These calculated values have been blurred a little, so none is exact

| crystal | space group | system | functional | remark | result |
|---|---|---|---|---|---|
| 4H-SiC | - | substitutional F on the C sublattice next to interstitial N | approximate HSE06 | F_C–N_i(+2) can rearrange into a lower defect; F_C–N_i can rearrange into a lower defect; N_i can rearrange into a lower defect | binding energy at E_F = the valence band's top 1.08 eV |
| anatase TiO2 | - | Mg_Ti substitutional defect as a nearest neighbour of a single Al atom replacing Ti | approximate HSE06 | the host may rearrange around Al_Ti–Mg_Ti(0) | binding energy with pair and constituents neutral 1.77 eV |
| BAs | F-43m | migration of interstitial sodium, zinc-blende, charge +1 | approximate r2SCAN | - | migration enthalpy (in all three dimensions) 1.61 eV |
| monoclinic HfO2 | - | Sr-on-Hf substitution directly beside Ba occupying one Hf site | approximate HSE06 | the host may rearrange around Ba_Hf–Sr_Hf(0); the host may rearrange around Ba_Hf(0); the host may rearrange around Sr_Hf(0) | association energy for Ba_Hf(0) + Sr_Hf(0) → Ba_Hf–Sr_Hf(0) 1.85 eV |